Calculated results with some random noise added

When a complex of an Y-for-Hf substitution and a Zr-for-Hf substitution in monoclinic hafnium dioxide [P2₁/c] is calculated with approximate HSE, the transition level above valence band (+1/0) is 0.36 eV.

When a complex of an As-for-Si substitution and a Ti-for-Si substitution in 4H-carborundum is calculated with approximate HSE, the transition level above valence band (+1/0) is 2.51 eV.

When a complex of a F-for-O substitution and a native O interstitial in hexagonal lanthanum(III) oxide is calculated with approximate HSE (remark: F_O–O_i(-1) has rearranged away from the named sites; the host may rearrange around F_O–O_i(-3)), the transition level above valence band (-1/-3) is 5.83 eV.

We ran approximate HSE on a complex of a Mg-for-Al substitution and an Al vacancy defect in α-aluminium oxide (remark: Mg_Al–v_Al(-4) may not be converged; Mg_Al–v_Al can rearrange into a lower defect) and found that its transition level above valence band (-3/-4) is 3.15 eV.